(0001)-oriented CdSiO3 surface [R-3] by ML-r2SCAN → surface formation energy 0.77 J m⁻²